Surrogate-model predictions

Within surrogate HSE06, S replacing Si paired with P replacing Si in 3C-SiC is found to have a binding energy of the complex ((P_Si–S_Si)⁺² formed from P_Si⁺¹ + S_Si⁺¹, isolated defects minus complex) of -0.34 eV.

Within estimated HSE06, In interstitial migration in fluorite-type CaF2 (+1 charge state) is found to have a migration barrier of 1.15 eV.

W interstitial migration in corundum Al2O3 (+1 charge state) was studied in ML-r2SCAN, where its migration barrier equals 2.64 eV.

A B vacancy paired with F replacing As in cubic BAs was studied in estimated HSE06, where its binding energy of the complex (Fermi level in the middle of the gap, isolated defects minus complex) equals 3.37 eV.

A Co interstitial paired with Ag at a substitutional site in diamond cubic Si in Fd-3m, no. 227 was studied in surrogate HSE06, where its binding energy of the complex ((Ag_Si–Co_i)⁻¹ formed from Ag_Si⁻¹ + Co_i⁰, isolated defects minus complex) equals 1.39 eV.

Cd on Hf's site next to a vacancy of Zr in HfZrO4 in Pc (an ordered alloy) was studied in ML-HSE06 (remark: shallow levels aren't counted), where its (-4/-6) charge transition level above the VBM equals 2.32 eV.

Cu on Hf's site next to Sr on Hf's site in monoclinic HfO2 in P21/c was studied in ML-estimated HSE06 (remark: shallow levels aren't counted), where its (+1/0) charge transition level above the VBM equals 0.35 eV.

Si replacing Mo paired with Ga replacing Mo in 2H-MoS2 in P6_3/mmc, no. 194 was studied in estimated HSE06 (remark: shallow levels aren't counted), where its (-2/-3) charge transition level below the CBM equals 0.53 eV.

Within estimated HSE06, a Cr interstitial paired with a Ga vacancy in cubic GaAs (remark: shallow levels aren't counted) is found to have a (0/-1) charge transition level above the VBM of 0.19 eV.

Ge on Zr's site next to Se on O's site in monoclinic ZrO2 in P21/c was studied in estimated HSE06, where its binding energy of the complex (neutral defects, isolated defects minus complex) equals 1.26 eV.

Pd interstitial migration in zinc-blende ZnSe (+2 charge state) was studied in surrogate HSE06, where its migration barrier equals 0.78 eV.

Within ML-predicted HSE06, a Cr interstitial paired with a W vacancy in 2H-WSe2 in P6_3/mmc, no. 194 (remark: shallow levels aren't counted) is found to have a (-1/-2) charge transition level below the CBM of 0.1 eV.

A N interstitial paired with Hf replacing Si in α-quartz SiO2 was studied in ML-estimated HSE06 (remark: shallow levels aren't counted), where its (+1/0) charge transition level above the VBM equals 2.64 eV.

Within estimated HSE06, a vanadium interstitial paired with a F interstitial in C in Fd-3m, no. 227 (remark: shallow levels aren't counted) is found to have a (0/-1) charge transition level below the CBM of 0.68 eV.

Within surrogate HSE06, an O vacancy paired with Fe replacing Y in C-type Y2O3 (remark: shallow levels aren't counted) is found to have a (-2/-3) charge transition level above the VBM of 5.4 eV.

Within estimated HSE06, In replacing Sn paired with Cl replacing O in cassiterite (SnO2) (remark: shallow levels aren't counted) is found to have a (+3/+1) charge transition level above the VBM of 0.1 eV.

C replacing N paired with Be replacing Si in sinoite (Si2N2O) was studied in ML-predicted HSE06, where its binding energy of the complex (neutral defects, isolated defects minus complex) equals 1.32 eV.

Zr interstitial migration in wurtzite GaN (+2 charge state) was studied in ML-predicted r2SCAN, where its migration barrier equals 1.62 eV.

Within ML-r2SCAN, migration of the N_P–V_P pair in zinc-blende GaP (+3 charge state) is found to have a migration barrier of 2.21 eV.

Within estimated HSE06, Re replacing La paired with C replacing Al in rhombohedral perovskite LaAlO3 is found to have a binding energy of the complex ((C_Al–Re_La)⁺⁵ formed from C_Al⁺¹ + Re_La⁺⁴, isolated defects minus complex) of 0.66 eV.

A K interstitial paired with a Ge vacancy in alpha-quartz GeO2 in P3_121, no. 152 was studied in estimated HSE06, where its binding energy of the complex (neutral defects, isolated defects minus complex) equals 4.7 eV.

N on As's site next to interstitial vanadium (V, which isn't a vacancy) in zinc-blende AlAs in F-43m was studied in ML-HSE06, where its binding energy of the complex ((N_As–vanadium_i)⁺¹ formed from N_As⁰ + vanadium_i⁺¹, isolated defects minus complex) equals 0.38 eV.

Interstitial C next to interstitial N in wurtzite AlN in P63mc was studied in ML-estimated HSE06 (remark: shallow levels aren't counted), where its (0/-1) charge transition level above the VBM equals 3.26 eV.

Migration of the Hf_Ni–V_Ni pair in fcc Ni was studied in ML-predicted r2SCAN, where its migration barrier equals 1.39 eV.